The numbers that follow are not calculations or measurements: all are machine-learned estimates of what the specified method would give. Some random noise has been added.

When the In(101)/CoSi2(110) (fluorite structure) interface after the addition of 1.0e15 atoms/cm² of N (remark: not checked against measurements) is treated with ML-predicted r2SCAN, the work of separation is 1.07 J/m².
For a system consisting of a defect pair in monoclinic ZrO2 with vanadium occupying one Zr site next to interstitial Ta, the ML-predicted HSE06 neutral-state binding energy is about 2.8 eV.
The predicted work of separation (relaxed separated slabs minus the joined interface, per unit area, with the impurity on its preferred side) for the Zr(0001)/rhombohedral trifluoride-type AlF3(11-20) boundary decorated with Mn at an areal density of 5.8 nm^-2 (remark: not checked against measurements), using ML-predicted r2SCAN, is 0.6 J/m2.
For an extra W atom between lattice sites at the boundary between Ge(110) and a film of Yb (fcc) (remark: an idealized interface), we find the ML-predicted r2SCAN dopant segregation energy (positive if the dopant prefers the semiconductor interior to every interface site) to be about -2.5 eV.
Our ML-predicted HSE06 estimate of the pair stabilization energy (energy saved by combining two neutral defects into a neutral complex) for the nearest-neighbour configuration of the Ge vacancy and substitutional P on the Ge site in quartz-type GeO2 is 4.55 eV.
Property: binding energy (cost of moving the two defects far apart, all species neutral); system: one Pt atom in an interstitial position with the W-on-Ge substitution as its nearest neighbour in Ge; ML-predicted HSE06 value: 1.5 eV.
The dopant segregation energy that ML-predicted r2SCAN assigns to a substitutional In atom where ZrSi meets Ge(001) (remark: an idealized interface) is -1.1 eV.
The ML-predicted HSE06 pairing energy (isolated neutral defects minus neutral pair, positive if bound) for SiC (F-43m) containing a single Co atom replacing Si and S at a site normally held by C as nearest neighbours is about 3.4 eV.
The dopant segregation energy (positive if the dopant prefers the semiconductor interior to every interface site) for substitutional Mg on the Si site at the junction of amorphous In0.8Nb0.2O1.7 and Si(001) (remark: an idealized interface; a learned potential made the glass), according to ML-predicted r2SCAN, is -0.8 eV.
ML-predicted HSE06 predicts the pair binding energy for an extra Sc atom between lattice sites directly beside the Na-on-Hf substitution in HfSiO4 (I41/amd) (remark: all defects neutral) to be about 9.90 eV.
In this work, the relaxed work of separation for Al(111) on Nb-ended NbB2(0001) (aluminium diboride structure) with C at an areal density of 1.7 nm^-2 between them (remark: this method has passed no lab check, and failed one on pairs that react) at the ML-predicted r2SCAN+rVV10 level is about 4.4 J/m².
Method: ML-predicted HSE06; property: defect-pair binding energy; structure: the nearest-neighbour pair of interstitial N and Te on the N sublattice in Si3N4 (P63/m) (remark: all defects neutral); value: 3.1 eV.
The ML-predicted r2SCAN data give the interface segregation energy (lowest-energy interface site minus semiconductor bulk site) for the FeGe (FeSi type)/Ge(001) interface with Zn on a host lattice site (remark: an idealized interface) as about -1.0 eV.
Entry for Fe on a host lattice site as a nearest neighbour of a single Ga atom replacing Ge in germanium: ML-predicted HSE06 neutral complex binding energy = -0.02 eV.
This section concerns a single Cu interstitial at the interface of Si(001) with an overlayer of amorphous Ta0.9Nb0.1O2.5 (remark: an idealized interface; a learned potential made the glass), whose minimum segregation energy (interface minus semiconductor interior, at the most favourable site) in ML-predicted r2SCAN is -0.7 eV.
The binding energy obtained with ML-predicted HSE06 for a vacancy on the Si sublattice next to substitutional Co on the Si site in HfSiO4 (I41/amd) (remark: all defects neutral) is -0.2 eV.
